A machine-learned model estimated all of the following values to approximate the stated functional; they are not calculations or measurements. Some random noise has been added.

For the interstitial binding energy (relative to the existing neutral cluster and a distant neutral interstitial, positive if bound) for interstitial Hf added to a single B3V defect in germanium, the ML-predicted HSE06 value is 5.2 eV.
The interfacial work of separation that ML-predicted r²SCAN assigns to the lanthanum(001)/A-type sesquioxide-structured lanthanum oxide (0001) boundary decorated with 7.5e14 atoms/cm² of Mn (remark: not checked against measurements) is about 0.8 J m⁻².
As for diamond cubic silicon (Fd3̄m) containing an extra W atom between lattice sites attached to a vacancy decorated with four Se on adjacent substitutional sites (remark: all defects neutral), the stepwise interstitial binding energy with ML-predicted HSE06 comes out at -0.1 eV.
The ML-predicted r²SCAN data give the segregation energy per atom (most stable interface position minus a position inside the semiconductor) for a single Ga atom replacing Si at an interface site in the LaGa2 (relaxed from COD 8101139)/silicon(110) stack (remark: an idealized interface) as -1.17 eV.
This section concerns an added Li atom on top of the layer and Bi substituting for Mo side by side in monolayer molybdenum ditelluride (remark: all defects neutral), whose pairwise binding energy in ML-predicted HSE06 is 2.1 eV.
For the binding energy (positive if they attract) (between neutral defects) for a substitutional Bi impurity at the In site neighboring a substitutional Sb impurity at the In site in InP (indium phosphide), the ML-predicted HSE06 value is 0.3 eV.
The value we adopt for the ML-predicted r2SCAN+rVV10 work of adhesion (energy per area to part the interface into relaxed surfaces, leaving the impurity where the energy is lower) of an overlayer of copper(111) on rock salt-structured lithium fluoride (110) with a sheet density of 2.7e14 B atoms per cm² at the buried interface (remark: this method failed a lab check: a work of adhesion's change between two substrates) is 0.9 J m⁻².
The table lists the ML-predicted r2SCAN+rVV10 relaxed work of separation (cost per unit area of detaching the film, with the impurity on the more favourable face) for the thallium(0001)/lithium metasilicate-structured lithium metasilicate (100) junction incorporating B impurities at 3.0e14 cm⁻² (remark: this method failed a lab check: a work of adhesion's change between two substrates) as 0.3 J m⁻².
Applied to the Zn_Ca–Cl_i complex in cubic calcium difluoride (CaF2) (Fm-3m), ML-predicted HSE06 gives the Eb (neutral pair from neutral constituents, > 0 is attractive) as 2.70 eV.
Going by ML-predicted r2SCAN+rVV10, the relaxed work of separation (impurity left on the energetically preferred surface) for the ruthenium aluminide (110)-on-hafnium oxide (210) (polar orthorhombic hafnia type) interface carrying N at a coverage of 0.28 ML (remark: this method failed a lab check: a work of adhesion's change between two substrates) should be 1.7 J m⁻².
For Pt_Ge-Oᵢ in zinc-blende Si₀.₅Ge₀.₅ (an ordered alloy), we find the ML-predicted HSE06 binding energy Eb (neutral pair from neutral constituents, positive means attraction) to be about 0.38 eV.
In this work, the work of separation after relaxation for titanium nitride (001) on Ti-terminated 312 MAX-structured titanium silicon carbide (0001) with C impurities at 7.2e14 cm⁻² where the two meet (remark: this method has passed no lab check, and failed one on pairs that react) at the ML-predicted r2SCAN+rVV10 level is 1.8 J m⁻².
For the film-substrate work of separation (including relaxation, with the impurity remaining on the surface where it is more stable) of the barium(110)/Co2Si-structured dinickel silicide (210) interface with O at an areal density of 10.5 nm^-2 (remark: this method has passed no lab check, and failed one on pairs that react), ML-predicted r2SCAN+rVV10 yields 0.9 J m⁻².
ML-predicted r2SCAN+rVV10 predicts the separation energy per unit area (after relaxation, impurity kept on the side that minimizes the energy) for a film of cadmium(0001) on Al-terminated 211 MAX-structured Ti2AlN(0001) with 11.2 atoms/nm² of C at the interface (remark: this method has passed no lab check, and failed one on pairs that react) to be 0.6 J m⁻².
What does ML-predicted HSE06 give for the complex binding energy (energy cost of separating the pair) for neutral pair from neutral constituents of a pair made of a Hf interstitial and a missing Zn atom (Hf<sub>i</sub>–V<sub>Zn</sub>) in B4 zinc(II) oxide? about 8.0 eV.
Within ML-predicted r²SCAN, the relaxed separation energy per unit area for an overlayer of chromium(110) on niobium monoxide-structured niobium monoxide (110) with Al impurities at 4.0e14 cm⁻² at the buried interface (remark: not checked against measurements) comes to 3.42 J m⁻².
Using ML-predicted r²SCAN, we find that the work of separation (relaxed, with the impurity staying on whichever surface gives the lower energy) for gold(111) bonded to Mo-terminated rhombohedral MoB2-structured molybdenum diboride (0001) with F at a coverage of 0.29 ML in between (remark: not checked against measurements) is 1.92 J m⁻².
The ML-predicted HSE06 result for the binding energy (positive if they attract) (between neutral defects) of a defect pair of an O monovacancy and a Cu dopant on an Y site in cubic Y₂O₃ is 5.9 eV.
